compound & space group & functional & remark & result \\
\hline
Cu$_{2}$BSe$_{4}$ & P$\bar{4}$2m & ML-r2SCAN & - & plasma frequency along the direction where it is highest 3.18 eV \\
Cu$_{2}$Ni$_{2}$Ca$_{3}$Sb$_{4}$ & P$\bar{3}$m1 & ML-r2SCAN & - & density 5.68 g cm⁻³ \\
HfCu2Au2 & R-3m & ML-r2SCAN & - & absorption cross section per particle volume (C$_{abs}$/V) for a small sphere immersed in water, 400 to 700 nm 17.1 μm²/μm³ \\
Fe$_{2}$PdY$_{2}$ & C2/m & ML-r2SCAN & - & daylight transmittance of a 10 nm film 26.6 % \\
SrGe$_{14}$Si$_{17}$ & Cmcm & ML-r2SCAN & - & volume 21.8 Å^3/atom \\
Ti$_{6}$In$_{2}$La & Immm & ML-r2SCAN & - & absorption cross section per particle volume (C$_{abs}$/V) for a small sphere immersed in water, 400 to 700 nm 15.2 μm²/μm³ \\
aluminum arsenide (110) (F$\bar{4}$3m) deposited on NaScO$_{2}$(10$\bar{1}$4) (R$\bar{3}$m) & - & ML-r2SCAN+rVV10 with HSE06 band edges & - & conduction band offset of the film with respect to the substrate -1.26 eV \\
interface between RhBi$_{2}$ and gallium arsenide (001) & - & ML-r2SCAN with HSE06 band edges & this method failed a lab check & E$_{F}$ − E$_{v}$ at the interface 0.48 eV \\